# Output of a DFT surrogate for known or invented materials

crystal & symmetry & functional & surface formation energy [J/m²] \\
\hline
(010)-oriented orthorhombic AgNbS₃ surface & Cmcm & ML-r²SCAN+rVV10 & 0.5 \\